Estimates from a network trained on simulations for materials that may not exist (not first-principles results)

Within ML-r2SCAN, Be2AsSiZnN5 (#5) is found to have a bulk elastic modulus of 211 GPa.

La9Ir2Sn3 (P-3m1) was studied in ML-r2SCAN, where its bulk elastic modulus equals 48.7 GPa.

Within ML-r2SCAN+rVV10, CaIn2Te4 (#166) is found to have a bulk elastic modulus of 27.2 GPa.

Within ML-r2SCAN, Al2CrCu (I4/mmm) is found to have a bulk elastic modulus of 112 GPa.

Within ML-r2SCAN, Sc3Ge (P-3) is found to have a bulk elastic modulus of 72 GPa.

Si3B10C (Cm) was studied in ML-r2SCAN, where its bulk elastic modulus equals 187 GPa.

Within ML-r2SCAN, Cr9CoB6 (I4/m) is found to have a bulk elastic modulus of 253 GPa.

BaMg2BiSb (#156) was studied in ML-r2SCAN+rVV10, where its bulk elastic modulus equals 39.0 GPa.

Ti4NiSi (#189) was studied in ML-r2SCAN, where its bulk elastic modulus equals 145 GPa.

Hg4Te3S (#160) was studied in ML-r2SCAN+rVV10, where its bulk elastic modulus equals 44.5 GPa.

Fe31Ir (#225) was studied in ML-r2SCAN, where its bulk elastic modulus equals 181 GPa.

Within ML-r2SCAN+rVV10, LiZn2BS4 (#121) is found to have a bulk elastic modulus of 79 GPa.

P3O2F7 (#190) was studied in ML-r2SCAN+rVV10, where its bulk elastic modulus equals 12.0 GPa.

Ni3Be2 (#139) was studied in ML-r2SCAN, where its bulk elastic modulus equals 203 GPa.

Ca3Ag2Zn (#65) was studied in ML-r2SCAN, where its bulk elastic modulus equals 39.2 GPa.

Within ML-r2SCAN+rVV10, RbBeScTe3 (#35) is found to have a bulk elastic modulus of 29.4 GPa.